Estimates, from a fitted model

# ML-estimated formation enthalpy [eV/atom]; ML-estimated shear modulus G [GPa]; ML-estimated Debye temperature [K]; ML-estimated thermal conductivity [W/mK]; ML-estimated tensile modulus [GPa]
CaH₁₀Pt₂ is -0.20, 18, 271, 2.5, 47.6
Tb3CdO is -1.45, 54, 280, 18, 133
Al0.9In0.1N (P63mc) is -1.47, 120, 819, 19, 285
Ti4Sn3 is -0.48, 60, 339, 2.3, 153
ZnH2 is 0.04, 16, 326, 5.0, 39.4
VCu2 is 0.06, 62, 383, 29, 167
Li₂Sr is -0.02, 4.8, 197, 31, 11.1
BiS0.19Te0.81I is -0.29, 11, 127, 0.53, 27.4
NbSe (niobium monoselenide) is -0.78, 78, 354, 21, 202
Ga₃Ir₃Rh₃Au is -0.37, 73, 263, 16, 198
Nb₉WO₂₅ is -2.76, 63, 462, 2.5, 173
ScTe3 is -0.87, 23, 192, 19, 56
SnTe₀.₉₉₈I₀.₀₀₂ is -0.31, 22, 204, 4.2, 61
HfCuSn₂ (Cmcm) is -0.32, 43, 250, 23, 115
PrMg2H7 is -0.41, 44, 532, 3.2, 104
ZnN₆ is 0.52, 9, 256, 2.6, 24.8
Ni₄Au (Immm) is 0.00, 67, 338, 90, 182
CuH₂MoSe₅ is -0.26, 12, 185, 1.9, 29.0
NaScFe₃S₅ is -1.12, 29, 320, 2.2, 76
MgH₄S₂I₂ is -0.55, 6.1, 155, 1.3, 15.4
Cd₄GeS₆Co₀.₀₀₄₇Cu₀.₀₀₀₃ is -0.68, 19, 226, 1.6, 51
IrO (iridium(II) oxide) is -0.42, 80, 311, 48, 212
AlCu3Se4 is -0.48, 19, 233, 8, 51
Co2O3 is -1.27, 110, 619, 17, 295
SrSc₂F₈ is -4.22, 40, 429, 2.3, 103
HoMnCr5O10 is -2.62, 80, 553, 4.6, 206
K9Ba3In3Ga3N11 is -0.38, 25, 284, 2.0, 64
NCl3 is 0.09, 4.4, 160, 1.6, 11.4
FeSb₀.₉₉As₀.₀₁ is -0.09, 57, 317, 4.0, 144
MnAs2 is -0.27, 53, 352, 4.8, 129
CdTi₂O₅ (Cmcm) is -2.81, 62, 501, 3.8, 178
Mn₂Se₃ is -0.65, 23, 231, 1.7, 59